Surrogate-model predictions

ML-predicted r²SCAN+rVV10 gives cubic HfW2 (111) on a MAX-phase Ti2GaN (0001) substrate a work of separation of 6.15 J/m².
ML-predicted r²SCAN+rVV10 gives cubic Laves phase PrPt2 (110) on a D022 NbGa3 (001) substrate a work of separation of 3.09 J/m².
ML-predicted r²SCAN+rVV10 predicts that tetragonal FePt (001) on a monoclinic HfTe3 (001) substrate has a work of separation of 2.15 J/m².
ML-predicted r²SCAN+rVV10 predicts that orthorhombic ScGe (010) on a tetragonal Ga2AsP (001) [zincblende (100)] substrate (remark: this method failed a lab check: work of separation) has a work of separation of 1.68 J/m².
ML-predicted r²SCAN+rVV10 predicts that cubic CoGa (110) on a layered LiNbO2 (0001) substrate (remark: this method failed a lab check: work of separation) has a work of separation of 1.02 J/m².
ML-predicted r²SCAN+rVV10 gives orthorhombic TiGe2 (001) on a cubic CsBr (100) substrate (remark: this method failed a lab check: work of separation) a work of separation of 0.43 J/m².
ML-predicted r²SCAN+rVV10 predicts that C40 NbGe2 (0001) on a cubic Na2Se (111) substrate (remark: this method failed a lab check: work of separation) has a work of separation of 0.95 J/m².
ML-predicted r²SCAN+rVV10 predicts that hexagonal Ru (10-10) on a rhombohedral Bi2Te2Se (0001) substrate (remark: this method failed a lab check: work of separation) has a work of separation of 1.97 J/m².